Estimated by a model fitted to DFT

I4/mmm BaO2(001) on P-3m1 Ho2O2Se(0001) was studied in ML-predicted r2SCAN+rVV10, where its work of separation equals 0.6 J/m^2.
Within ML-predicted r2SCAN+rVV10, orthorhombic Ag$_2$BaSnS$_4$(001)/orthorhombic RuSb$_2$(010) is found to have a work of separation of 0.6 J/m^2.
antiperovskite Ti$_3$AlN(100)/cubic ScSb(100) was studied in ML-predicted r2SCAN+rVV10, where its work of separation equals 3 J/m^2.
Within ML-predicted r2SCAN+rVV10, I41/amd YPO4(100) on P-3m1 PtS2(0001) is found to have a work of separation of 0.4 J/m^2.